{"formula": "BiSbF8", "sg": "P2", "case": "(100) slab", "xc": "ML-r²SCAN+rVV10", "ionization energy [eV]": 9.94}